{"formula": "Bi3O6Sc(0001)", "sg": "#148", "case": "from the bulk band edges", "xc": "ML-DFT (r2SCAN)", "E_vac − E_VBM [eV]": 4.61}
{"formula": "Rb2NaAlAs2", "sg": "Ibam", "case": "(101) surface, from the bulk band edges", "xc": "ML-r²SCAN+rVV10", "E_vac − E_VBM [eV]": 3.26}
{"formula": "ScCuS2", "sg": "P-3", "case": "(01-11) surface, from the bulk band edges", "xc": "ML-hybrid DFT (HSE06)", "E_vac − E_VBM [eV]": 5.69}
{"formula": "ClO2Rb5(112)", "sg": "#140", "case": "from the bulk band edges", "xc": "ML-r²SCAN+rVV10", "E_vac − E_VBM [eV]": 1.74}